Machine-learning estimates, not calculations

Fm3̄m TiC (100) with a Fm3̄m ScS (100) overlayer
functional: estimated r2SCAN+rVV10
interface separation energy: 1.32 J m-2

Fd-3m LiZn(111) on P63/mmc La(0001)
functional: estimated r2SCAN+rVV10
interface separation energy: 1.47 J m-2

Im-3m Mo(100) on P63/mmc Zn(10-10)
functional: estimated r2SCAN+rVV10
interface separation energy: 3.56 J m-2

R3̄ CrGeTe₃ (0001) with a R3̄m Sr₂NBr (0001) overlayer
functional: estimated r2SCAN+rVV10
interface separation energy: 0.19 J m-2

P3̄1c Ti₆O (0001) with a Pm3̄m RuAl (100) overlayer
functional: estimated r2SCAN+rVV10
interface separation energy: 6.45 J m-2

I4₁/amd WB (112) with an Immm V₃B₄ (001) overlayer
functional: estimated r2SCAN+rVV10
interface separation energy: 5.46 J m-2

Pm3̄m Ca₃SnO (110) with a P3̄m1 PtSe₂ (0001) overlayer
functional: estimated r2SCAN+rVV10
remark: this method failed a lab check: work of separation
interface separation energy: 0.98 J m-2

Fm-3m ZrB12(111) on P63/mmc Ti2AlC(0001)
functional: estimated r2SCAN+rVV10
interface separation energy: 8.28 J m-2

Pm3̄m YPd₃ (100) with a P6₃/mcm Zr₅Ge₃ (101̄0) overlayer
functional: estimated r2SCAN+rVV10
interface separation energy: 3.99 J m-2

I4/mmm Y₂BiO₂ (101) with a Pm3̄m HoHg (110) overlayer
functional: estimated r2SCAN+rVV10
interface separation energy: 1.74 J m-2

P4/mmm Ba₂Nb₅O₉ (001) with a P6/mmm TaB₂ (0001) overlayer
functional: estimated r2SCAN+rVV10
interface separation energy: 2.08 J m-2

I-4 Cu2ZnSnSe4(100) on Pm-3m KMgF3(110)
functional: estimated r2SCAN+rVV10
interface separation energy: 0.39 J m-2

Pnma BaCl₂ (001) with a Fm3̄m VH₂ (111) overlayer
functional: estimated r2SCAN+rVV10
remark: this method failed a lab check: work of separation
interface separation energy: 0.35 J m-2

R-3m PdCoO2(01-15) on Pm-3n V3Si(110)
functional: estimated r2SCAN+rVV10
interface separation energy: 4.98 J m-2

Pb (001)/ZnGa₂O₄ (001) (spinel type)
functional: estimated r2SCAN+rVV10
remark: this method failed a lab check: a work of adhesion's change between two substrates
work of interfacial separation per unit area: 0.73 J m-2

P6/mmm YbSi₂ (112̄0) with a P6₃/mmc Ti₂AlC (0001) overlayer
functional: estimated r2SCAN+rVV10
interface separation energy: 3.25 J m-2